Within ML-HSE06 + spin-orbit coupling, GaSb/Al0.375Ga0.625As on Ge(110) (remark: this method failed a lab check) is found to have a conduction band lineup (Al₀.₃₇₅Ga₀.₆₂₅As measured from GaSb) of 0.33 eV.